Output of a DFT surrogate for real and hypothetical materials (not first-principles results):

Q: What does ML-r2SCAN+rVV10 give for Cmcm ScGe2(001) on Immm Na2PtO2(001)?
A: The interfacial dipole energy is 2.2 eV.

Task: estimate the ML-r2SCAN+rVV10 result for a hexagonal zirconium (0001)/tetragonal AlInP₂ (112) [zincblende (110)] stack.
Answer: interfacial dipole energy -0.1 eV

Q: What does ML-r2SCAN+rVV10 give for P21/c Pb2O3(100) on C2/c SrAl4O7(110)?
A: The interfacial dipole energy is -0.2 eV.

Q: What does ML-r2SCAN+rVV10 give for a hexagonal samarium (0001)/cubic lanthanum hafnate (110) stack?
A: The interfacial dipole energy is 1.3 eV.

Task: estimate the ML-r2SCAN+rVV10 result for a hexagonal gallium(II) sulfide (0001)/tetragonal indium sulfide (001) stack.
Answer: interfacial dipole energy -0.3 eV

Task: estimate the ML-r2SCAN+rVV10 result for a hexagonal CaIn₂P₂ (10-10)/hexagonal molybdenum diselenide (0001) stack, coincidence cell 2.
Answer: interfacial dipole energy -0.6 eV

Task: estimate the ML-r2SCAN+rVV10 result for a tetragonal MnPd (001)/titanium dioxide (101) (P4₂/mnm) stack.
Answer: interfacial dipole energy -0.2 eV

Q: What does ML-r2SCAN+rVV10 give for Pm-3m NiAl(110) on Fm-3m CaF2(111)?
A: The interfacial dipole energy is 1.5 eV.

Task: estimate the ML-r2SCAN+rVV10 result for a defect chalcopyrite zinc aluminum selenide (100)/cubic zinc telluride (111)B stack, coincidence cell 2.
Answer: interfacial dipole energy 0.1 eV

Q: What does ML-r2SCAN+rVV10 give for a hexagonal cadmium selenide (11-20)/B1 magnesium oxide (100) stack?
A: The interfacial dipole energy is 0.9 eV.

Task: estimate the ML-r2SCAN+rVV10 result for a cubic tantalum nitride (100)/monoclinic Bi₂Se₃O₁₀ (100) stack.
Answer: interfacial dipole energy -2.6 eV

Q: What does ML-r2SCAN+rVV10 give for an orthorhombic Sr₃Sn₂O₇ (100)/trigonal CaO₂H₂ (0001) stack?
A: The interfacial dipole energy is 0.6 eV.

Task: estimate the ML-r2SCAN+rVV10 result for R-3m KYS2(0001) on P63/mmc BN(0001).
Answer: interfacial dipole energy 0.0 eV

Q: What does ML-r2SCAN+rVV10 give for a NaCl-type lithium iodide (100)/tetragonal tungsten trioxide (001) stack?
A: The interfacial dipole energy is -0.5 eV.

Q: What does ML-r2SCAN+rVV10 give for an orthorhombic iron diphosphide (010)/orthorhombic Ag₂GeS₃ (010) stack?
A: The interfacial dipole energy is -0.2 eV.

Q: What does ML-r2SCAN+rVV10 give for a cubic sodium chloride (100)/trigonal SrMg₂N₂ (0001) stack?
A: The interfacial dipole energy is -0.5 eV.